Source of all values: a machine-learned model estimating the named method's output, not calculations or measurements. Some random noise has been added.

Within ML-HSE06, the interstitial trapping energy (energy before capture minus energy after, neutral charge states throughout) for an extra nitrogen atom between lattice sites added to the vacancy-dopant cluster N3V in diamond-cubic Ge (Fd3̄m) comes to 1.75 eV.
ML-r2SCAN puts the segregation energy for the RhGe (MnP type)/SiGe(110) interface with the Cu_i defect (remark: an idealized interface) at -2.0 eV.
The ML-HSE06 association energy (energy released on pairing) for neutral pair from neutral constituents for the nickel–titanium complex ($\mathrm{Ni_{i}}$–$\mathrm{Ti_{Ge}}$) in diamond-cubic Ge is about 1.98 eV.
We report the ML-HSE06 association energy (positive if bound) for neutral defects for the W_{Ge}-F_{i} associate in α-germanium as about 1.70 eV.
The interfacial work of separation that ML-r2SCAN+rVV10 assigns to an overlayer of Zn(0001) on AlF3(01-12) with an amount of oxygen equivalent to 2/3 ML at the buried interface (remark: this method failed a lab check: a work of adhesion's change between two substrates) is 0.9 J/m2.
